Surrogate-model predictions

a Cr2AlC(10-10) [P6_3/mmc]/Ru(10-10) [P6_3/mmc] junction was studied in surrogate r²SCAN+rVV10, where its work of separation equals 3.71 J/m2.
W(110) on ZrN(110) was studied in surrogate r²SCAN+rVV10 (remark: this method has passed no lab check, and failed one on pairs that react), where its work of separation equals 4.1 J/m2.
a LaOBr(001) [P4/nmm]/CaZrO3(010) [Pnma] junction was studied in surrogate r²SCAN+rVV10, where its work of separation equals 0.5 J/m2.
Within surrogate r²SCAN+rVV10, Fm-3m La(111) on P63/mmc TaS2(0001) is found to have a work of separation of 2.64 J/m2.
Within surrogate r²SCAN+rVV10, a NbB2(0001) [P6/mmm]/Ta(111) [Im-3m] junction is found to have a work of separation of 4.98 J/m2.
a GaSe(0001) [P-6m2]/CaWO4(112) [I4_1/a] junction was studied in surrogate r²SCAN+rVV10, where its work of separation equals 0.25 J/m2.
a Nb2C(100) [Pnma]/MnTiO3(10-14) [R-3] junction was studied in surrogate r²SCAN+rVV10 (remark: this method failed a lab check: work of separation), where its work of separation equals 2.44 J/m2.
Within surrogate r²SCAN+rVV10, a TaS3(10-1) [P2_1/m]/W(110) [Pm-3n] junction is found to have a work of separation of 2.67 J/m2.